Approximate values: calculated results with some random noise added.

With exchange and correlation described by approximate hybrid DFT (HSE06), the transition level below conduction band (+1/0) for a defect pair of substitutional Ga on the Hf site and substitutional Mg on the Hf site in monoclinic HfZrO4 (HZO) (Pc, alloy in an ordered configuration) (remark: the host may rearrange around Ga_Hf–Mg_Hf(+1); the host may rearrange around Ga_Hf–Mg_Hf(0)) is 4.98 eV.
Entry for O substituting for N at the In0.25Ga0.75N/GaN(0001) heterointerface (2.85×10¹⁴/cm²): approximate hybrid DFT (HSE06) segregation energy (from the interior of GaN) = about -0.50 eV.
For Ta alloyed with Ru (T = 700 K), the approximate DFT (r2SCAN) segregation energy at the deepest site is about -0.25 eV.
For the binding energy (positive if they attract) (between neutral defects) for Sn on Ga's site next to a vacancy of O in InGaZnO4 (P2/m, an ordered alloy), the approximate hybrid DFT (HSE06) value is about 1.13 eV.
[approximate DFT (r2SCAN)] The unrelaxed work of separation for amorphous Al2O3 with a FeTi metal gate (remark: a learned potential made the glass) is about 3.17 J/m².
At the approximate DFT (r2SCAN) level, the energy relative to the main interface site (in place of Ge, in the first atomic layer of Si0.25Ge0.75) for Ga substituting for Ge or Si at the interface of Ge grown on Si0.25Ge0.75(001) (1.59×10¹⁴/cm²) (remark: the alloy is an ordered stand-in) is 0.11 eV.
With the approximate r²SCAN with HSE06 band edges functional, the hole barrier for crystalline HfMoN2 on amorphous Al2O3 with 7 O/nm² between them (remark: a learned potential made the glass; doubtful) works out to about 2.8 eV.
Question: For a defect pair of substitutional In on the Ga site and substitutional Mg on the Ga site in wurtzite gallium nitride, what is the binding energy (positive if they attract) (In_Ga(0) + Mg_Ga(-1) → In_Ga–Mg_Ga(-1)) in approximate hybrid DFT (HSE06)? Answer: about -0.22 eV.
The segregation energy at the deepest site that approximate DFT (r2SCAN) assigns to Co in Ti at 500 K is about -0.9 eV.
If you need the unrelaxed work of separation for amorphous HfO2 with a Tl3Ta metal gate (remark: a learned potential made the glass), approximate DFT (r2SCAN) gives 0.66 J/m².
In the approximate r²SCAN+rVV10 with HSE06 band edges description of monolayer WSeTe stacked on monolayer PtSeTe (remark: this method failed a lab check: barrier for holes), the hole barrier from the lower sheet into the upper is 0.35 eV.
Approximate hybrid DFT (HSE06) predicts the segregation energy (from the interior of Ge) for interstitial Br at the Si0.5Ge0.5/Ge(001) interface (1.55×10¹⁴/cm²) (remark: the alloy is an ordered stand-in) to be about -0.12 eV.
Entry for substitutional C on Ge or Si sites at the Si0.75Ge0.25/Si(001) interface (1.69×10¹⁴/cm²) (remark: the alloy is an ordered stand-in): approximate hybrid DFT (HSE06) partition energy (inside Si0.75Ge0.25 less inside Si) = about -0.03 eV.
